Estimated by a model fitted to DFT

{"compound": "MnO(100) [Fm-3m]/KLaTe₂(01-12) [R-3m] interface", "method": "estimated r²SCAN+rVV10", "W_sep [J/m2]": 0.44}
{"compound": "Al(001) on HfSi2(101) (C49 structure)", "method": "estimated r²SCAN+rVV10", "remark": "this method has passed no lab check, and failed one on pairs that react", "W_sep [J/m2]": 2.07}